## Al0.875In0.125N/Ga0.75Al0.25N (substrate: GaN(0001))
ML-HSE06 + SOC results
remark: this method failed a lab check
hole barrier from the first layer into the second: -0.27 eV

## CaGa4O7(100) with a RaF2(111) overlayer
ML-r2SCAN+rVV10 results
remark: this method failed a lab check
work of separation: 1.20 J/m²